Learned estimates of DFT results

With ML-r²SCAN+rVV10, we obtain for amorphous Si₂₈.₂Al₅.₂Ba₃.₇O₅₂.₈N₁₀.₁ (remark: a learned potential made the glass) a formation energy of -2.71 eV/atom.
Calculations on a-(HfO2)0.416(Al2O3)0.156(SrO)0.243(BaO)0.185 with ML-r²SCAN+rVV10 (remark: a learned potential made the glass) yield a formation energy of -3.45 eV/atom.
With ML-r²SCAN+rVV10, we obtain for amorphous Ti41Al38Hf21 oxide (remark: a learned potential made the glass) a formation energy of -3.37 eV/atom.
Calculations on amorphous Si47H32N21 at 2.014 g/cm³ with ML-r²SCAN+rVV10 (remark: a learned potential made the glass) yield a formation energy of -0.29 eV/atom.
With ML-r²SCAN+rVV10, we obtain for amorphous Zr72Zn15Te9Hf4 oxide (remark: a learned potential made the glass) a formation energy of -3.22 eV/atom.
Calculations on a-Y44Te13S43 (at.%) with ML-r²SCAN+rVV10 (remark: a learned potential made the glass) yield a formation energy of -1.87 eV/atom.
Calculations on a-Sn9Te91 (at.%) with ML-r²SCAN+rVV10 (remark: a learned potential made the glass) yield a formation energy of 0.08 eV/atom.
Calculations on a-Si71N16O6H7 (at.%, ρ = 2.172 g/cm³) with ML-r²SCAN+rVV10 (remark: a learned potential made the glass) yield a formation energy of -0.31 eV/atom.
Calculations on a-Sn21Si17Te16S46 (at.%) with ML-r²SCAN+rVV10 (remark: a learned potential made the glass) yield a formation energy of -0.43 eV/atom.
With ML-DFT-r2SCAN, we obtain for a-Ta16Pt7B77 (at.%) (remark: a learned potential made the glass) a formation energy of -0.16 eV/atom.
Calculations on amorphous W62La23Ni15 with ML-DFT-r2SCAN (remark: a learned potential made the glass) yield a formation energy of 0.36 eV/atom.
Calculations on a-Al0.6W0.33Bi0.07O1.15N0.57 with ML-r²SCAN+rVV10 (remark: a learned potential made the glass) yield a formation energy of -2.14 eV/atom.